Surrogate-model predictions

Task: estimate the ML-estimated r2SCAN+rVV10 result for the B2 ErMg(111)/hexagonal ZrB$_2$(11$\bar{2}$0) interface.
Answer: work of separation 3.38 J/m²

Task: estimate the ML-estimated r2SCAN+rVV10 result for the hexagonal Ru(10$\bar{1}$1)/orthorhombic BaCO$_3$(101) interface (remark: this method failed a lab check: work of separation).
Answer: work of separation 0.77 J/m²

Task: estimate the ML-estimated r2SCAN+rVV10 result for the antifluorite Ir$_2$P(110)/cubic ScF$_3$(110) interface (remark: this method failed a lab check: work of separation).
Answer: work of separation 0.6 J/m²

Task: estimate the ML-estimated r2SCAN+rVV10 result for Immm LiC(011) on C2/m In2Ge2O7(010).
Answer: work of separation 1.45 J/m²

Q: What does ML-estimated r2SCAN+rVV10 give for the α-Pt$_2$Si(112)/fcc Ag(111) interface?
A: The work of separation is 2.4 J/m².

Q: What does ML-estimated r2SCAN+rVV10 give for the perovskite Ti$_3$AlC(100)/cubic SrHg(100) interface?
A: The work of separation is 1.89 J/m².

Q: What does ML-estimated r2SCAN+rVV10 give for the tetragonal MoO$_2$(101)/cubic Ar(110) interface (remark: this method failed a lab check: work of separation)?
A: The work of separation is 0.32 J/m².

Q: What does ML-estimated r2SCAN+rVV10 give for the tetragonal TaO$_2$(110)/cubic ScAl$_3$(100) interface?
A: The work of separation is 1.96 J/m².